Task: estimate the ML-r²SCAN result for the (2 1 0) facet of V$_{3}$B in Pnma.
Answer: surface energy σ 3.23 J/m2

Q: What does ML-r²SCAN+rVV10 with HSE06 band edges give for vanadium replacing Mg in Mg$_{4}$Te$_{3}$S in Pmn2$_{1}$ (in the growth environment that most promotes this defect) (remark: further charges may be stable)?
A: The formation energy with the Fermi level at midgap is 1.20 eV.

Q: What does ML-r²SCAN give for the (1 3 1) facet of Ag$_{5}$Cu in Cmmm?
A: The work function is 4.45 eV.

Q: What does ML-r²SCAN+rVV10 give for amorphous Sb$_{4}$Te$_{48}$Se$_{48}$ (remark: a learned potential made the glass)?
A: The E$_{form}$ is 0.08 eV/atom.

Q: What does ML-r²SCAN+rVV10 with HSE06 band edges give for Pm-3m YAg(100) on Pna21 CdP2(100) (remark: this method failed a lab check)?
A: The electron barrier height is 0.76 eV.

Q: What does ML-r²SCAN give for MgRhAl in P$\bar{6}$2m?
A: The formation enthalpy is -0.63 eV/atom.

Task: estimate the ML-HSE06 result for amorphous Sb$_{28}$Si$_{9}$Ge$_{63}$ (remark: a learned potential made the glass).
Answer: estimated band gap E$_{g}$ excluding band-tail states 1.43 eV

Q: What does ML-HSE06 give for N replacing S in NaRhS$_{2}$ in P$\bar{3}$m1 (remark: further charges may be stable)?
A: The (0/−1) acceptor level above the valence band is 1.05 eV.

Task: estimate the ML-r²SCAN+U+rVV10 result for CaZn$_{15}$V$_{16}$O$_{48}$ in P1.
Answer: formation enthalpy -2.17 eV/atom

Q: What does ML-HSE06 give for F replacing O in MnSc$_{7}$V$_{8}$O$_{32}$ in P1 (remark: further charges may be stable)?
A: The (+1/0) donor level above the valence band is 1.71 eV.

Task: estimate the ML-r²SCAN+D4 result for Ti$_{3}$Cr$_{2}$CoO$_{10}$ in Cmcm.
Answer: shear elastic modulus 94 GPa

Q: What does ML-r²SCAN give for the (001) surface of Zn2Ni5 in C2/c?
A: The surface energy σ is 1.93 J/m2.

Q: What does ML-r²SCAN+rVV10 give for the (0001) surface of K2MgZn3F12 in R-3m?
A: The work function is 6.46 eV.

Q: What does ML-r²SCAN with HSE06's shift give for amorphous Al$_{0.91}$Zr$_{0.09}$O$_{1.303}$N$_{0.161}$ (remark: a learned potential made the glass; this method failed a lab check)?
A: The estimated band gap energy by the Tauc method is 4.95 eV.

Q: What does ML-r²SCAN+rVV10 with HSE06 band edges give for an Ag-site vacancy in AgCuInGaTe$_{4}$ in I$\bar{4}$ (remark: further charges may be stable)?
A: The (0/−1) acceptor level above the valence band is 0.03 eV.

Q: What does ML-r²SCAN+rVV10 give for amorphous Zn85Mg15 oxynitride with 24% N (remark: a learned potential made the glass)?
A: The E$_{form}$ is -1.36 eV/atom.